# Output of a DFT surrogate (not first-principles results)

crystal; space group; system; functional; remark; result
Cs4Sn2I4Br3Cl; P-4; -; ML-HSE06; -; predicted Eg 1.88 eV
GaSb0.0625As0.9375/In0.4375Ga0.5625As0.9375Sb0.0625 heterojunction, coherently strained to (001)-oriented GaAs; -; -; ML-HSE06+SOC; this method failed a lab check; ΔEc (second layer relative to the first layer) -0.31 eV
Si30H36B2O4; P-1; -; ML-r2SCAN+rVV10; -; mh 2.80 m_e
YPd4Si; P-6m2; -; ML-r²SCAN; -; intraband plasma frequency 4.44 eV
β-Ga1.75In0.25O3/β-Ga0.5Al1.5O3 heterojunction, coherently strained to (001)-oriented β-Al0.75In0.5Ga0.75O3; -; -; an ML model of a dielectric-dependent hybrid+SOC; this method failed a lab check; ΔEv (first layer relative to the second layer) 0.26 eV
Cr2ZrO8; Pmn2_1; -; ML-r²SCAN; without LO-TO splitting; highest-frequency Γ mode without LO–TO splitting 1084 cm⁻¹
Tl2BaTe2; R-3m; -; ML-HSE06; -; clamped-ion dielectric permittivity ε(∞) 8.3
Hf2SnO; P3_121; -; ML-r²SCAN; -; modulus of rigidity 57 GPa
amorphous As30Se70; -; -; ML-r2SCAN+D3; a learned potential made the glass; formation energy E_f 0.01 eV/atom
zinc; P6_3/mmc; dilute Y dopant; ML-r²SCAN; -; solution enthalpy referenced to the pure solute element -0.56 eV
alphaII-vanadyl phosphate; -; Si replacing O, in the growth that favours it most; ML-r2SCAN+rVV10 with HSE06 band edges; further charges may be stable; formation energy with the Fermi level at midgap 4.58 eV
largely disordered Zr3Ni/Al2O3 interface; -; -; ML-r²SCAN; a learned potential made the glass; unrelaxed work of adhesion 3.95 J/m2